This document contains no calculations or measurements, only machine-learned estimates of what each named method would give. Some random noise has been added.

ML-estimated HSE06 hybrid DFT puts the pair binding energy (neutral pair from neutral constituents, positive = bound) for a Cl–Sc defect pair (Cl$_\text{i}$–Sc$_\text{i}$) in rutile SnO$_2$ (No. 136) at about 2.89 eV.
In the ML-estimated r²SCAN+rVV10 description of Pd(111) bonded to SnO₂(110) with 1.4e15 sulfur atoms per square centimetre in between (remark: this method failed a lab check: a work of adhesion's change between two substrates), the work of separation (relaxed separated slabs minus the joined interface, per unit area, with the impurity on its preferred side) is 0.96 J m⁻².
With ML-estimated r2SCAN meta-GGA, the relaxed separation energy per unit area for the CoAl(110)/C54-type TiSi₂(001) stack with nitrogen at an areal density of 11.5 nm^-2 between the layers (remark: not checked against measurements) is about 1.80 J m⁻².
For reference, the ML-estimated HSE06 hybrid DFT binding energy (positive if they attract) (between neutral defects) for a C monovacancy adjacent to a Ta interstitial in zincblende carborundum is 4.6 eV.
Question: For the nearest-neighbour pair of one manganese atom in place of a host Te atom and aluminum at a site normally held by Te in ML MoTe₂, what is the defect binding energy (pair and separate parts all uncharged, positive means bound) in ML-estimated HSE06 hybrid DFT? Answer: about 1.2 eV.
Next is Bi(0001)/Mo-terminated MoB₂(0001) with 1.29 ML of zirconium between film and substrate (remark: this method has passed no lab check, and failed one on pairs that react), where ML-estimated r²SCAN+rVV10 puts the impurity-modified work of separation at 2.9 J m⁻².
Turning to sulfur substituting for Si at the interface that Si(110) forms with Hf₂Cu (remark: an idealized interface), the ML-estimated r2SCAN meta-GGA segregation energy (best interface site versus semiconductor bulk, negative values favour pile-up) amounts to -3.3 eV.
